Machine-learning estimates, not calculations

Pb (111) [Fm3̄m] deposited on Ru (101̄1) [P6₃/mmc]; surrogate r²SCAN+rVV10; work per unit area to separate the interface into two free surfaces 2.81 J/m²
CrO₂ (100) [P4₂/mnm] deposited on TiO₂ (100) [P4₂/mnm]; surrogate r²SCAN+rVV10 (remark: this method failed a lab check: work of separation); work per unit area to separate the interface into two free surfaces 2.52 J/m²
Cu₃Al (100) [Pmmn] deposited on ThNi₂ (101̄0) [P6/mmm]; surrogate r²SCAN+rVV10; work per unit area to separate the interface into two free surfaces 3.16 J/m²
Rb₂PtCl₆ (100) [Fm3̄m] deposited on Sr₄As₂O (001) [I4/mmm]; surrogate r²SCAN+rVV10; work per unit area to separate the interface into two free surfaces 0.32 J/m²
Pb (100) [Fm3̄m] deposited on Ir₃Ge₇ (100) [Im3̄m]; surrogate r²SCAN+rVV10; work per unit area to separate the interface into two free surfaces 1.36 J/m²
ThGe (100) [Fm3̄m] deposited on NiBr₂ (0001) [R3̄m]; surrogate r²SCAN+rVV10 (remark: this method failed a lab check: work of separation); work per unit area to separate the interface into two free surfaces 0.43 J/m²
Ir (100) [Fm3̄m] deposited on RbHoS₂ (101̄4) [R3̄m]; surrogate r²SCAN+rVV10 (remark: this method failed a lab check: work of separation); work per unit area to separate the interface into two free surfaces 1.73 J/m²
I4/mmm TiGa3(001) on R-3m CdCN2(01-12); surrogate r²SCAN+rVV10 (remark: this method failed a lab check: work of separation); work per unit area to separate the interface into two free surfaces 1.35 J/m²
I-4 Ni3P(110) on Fm-3m PbS(110); surrogate r²SCAN+rVV10 (remark: this method failed a lab check: work of separation); work per unit area to separate the interface into two free surfaces 1.3 J/m²
Sr (101̄0) [P6₃/mmc] deposited on NdPO₄ (001) [P2₁/c]; surrogate r²SCAN+rVV10 (remark: this method failed a lab check: work of separation); work per unit area to separate the interface into two free surfaces 1.25 J/m²
BaTiO₃ (010) [Amm2] deposited on Bi₂TeO₅ (100) [Aem2]; surrogate r²SCAN+rVV10; work per unit area to separate the interface into two free surfaces 0.84 J/m²
MoS₂ (0001) [R3m] deposited on CdP₂ (100) [Pna2₁]; surrogate r²SCAN+rVV10; work per unit area to separate the interface into two free surfaces 0.37 J/m²
CdSnAs₂ (100) [I4̄2d] deposited on CuI (100) [F4̄3m]; surrogate r²SCAN+rVV10; work per unit area to separate the interface into two free surfaces 0.6 J/m²
Ni (111) on a WC-ended ζ-Fe2N-type W₂C (110) substrate; surrogate r²SCAN+rVV10 (remark: this method has passed no lab check, and failed one on pairs that react); reversible work per unit area to separate the interface into two free surfaces 4.15 J/m²
C (0001) [P6₃/mmc] deposited on Sr₂Nb₅O₉ (001) [P4/mmm]; surrogate r²SCAN+rVV10; work per unit area to separate the interface into two free surfaces 0.9 J/m²
In (110) [I4/mmm] deposited on GdTaO₄ (001) [P2/c]; surrogate r²SCAN+rVV10 (remark: this method failed a lab check: work of separation); work per unit area to separate the interface into two free surfaces 0.46 J/m²
Al (100) [Fm3̄m] deposited on Fe₃Si (111) [Fm3̄m]; surrogate r²SCAN+rVV10; work per unit area to separate the interface into two free surfaces 3.44 J/m²
Ce(001) on AlF3(01−12) (rhombohedral trifluoride structure); surrogate r²SCAN+rVV10 (remark: this method failed a lab check: a work of adhesion's change between two substrates); reversible work per unit area to separate the interface into two free surfaces 1 J/m²
LaRh₂ (111) [Fd3̄m] deposited on W₅Si₃ (101) [I4/mcm]; surrogate r²SCAN+rVV10; work per unit area to separate the interface into two free surfaces 3.25 J/m²
Au (111) on a rock salt-type ZrC (001) substrate; surrogate r²SCAN+rVV10 (remark: this method has passed no lab check, and failed one on pairs that react); reversible work per unit area to separate the interface into two free surfaces 1.99 J/m²
ErMg (111) [Pm3̄m] deposited on Ti₆Ge₅ (110) [Ibam]; surrogate r²SCAN+rVV10; work per unit area to separate the interface into two free surfaces 2.88 J/m²
Im-3m V(110) on R-3m MoB2(10-11); surrogate r²SCAN+rVV10; work per unit area to separate the interface into two free surfaces 5.72 J/m²
Ti₃AlN (110) [Pm3̄m] deposited on KNbO₃ (100) [Amm2]; surrogate r²SCAN+rVV10 (remark: this method failed a lab check: work of separation); work per unit area to separate the interface into two free surfaces 1.03 J/m²
Pb (111) on a bismite-type Bi₂O₃ (010) substrate; surrogate r²SCAN+rVV10 (remark: this method failed a lab check: a work of adhesion's change between two substrates); reversible work per unit area to separate the interface into two free surfaces 0.45 J/m²
Zr₅Si₃ (101̄0) [P6₃/mcm] deposited on Ca₃PN (110) [Pm3̄m]; surrogate r²SCAN+rVV10 (remark: this method failed a lab check: work of separation); work per unit area to separate the interface into two free surfaces 1.49 J/m²
Sr₃P₄ (100) [Fdd2] deposited on MnO₂ (100) [P4₂/mnm]; surrogate r²SCAN+rVV10; work per unit area to separate the interface into two free surfaces 1.63 J/m²
P6422 TaSi2(10-11) on P6/mmm ThNi2(0001); surrogate r²SCAN+rVV10; work per unit area to separate the interface into two free surfaces 4.71 J/m²
Pm-3m ScPd3(100) on R-3c Zr3O(10-11); surrogate r²SCAN+rVV10; work per unit area to separate the interface into two free surfaces 3.8 J/m²
TaB₂ (101̄1) [P6/mmm] deposited on GeSb₂Te₄ (0001) [R3̄m]; surrogate r²SCAN+rVV10 (remark: this method failed a lab check: work of separation); work per unit area to separate the interface into two free surfaces 0.75 J/m²
TaSi₂ (0001) [P6₄22] deposited on LaH₂ (111) [Fm3̄m]; surrogate r²SCAN+rVV10; work per unit area to separate the interface into two free surfaces 2.31 J/m²
Ce(001) on HfO2(111) (baddeleyite structure); surrogate r²SCAN+rVV10 (remark: this method failed a lab check: a work of adhesion's change between two substrates); reversible work per unit area to separate the interface into two free surfaces 1.82 J/m²
Ni₃N (112̄1) [P6₃22] deposited on Rh (111) [Fm3̄m]; surrogate r²SCAN+rVV10; work per unit area to separate the interface into two free surfaces 4.32 J/m²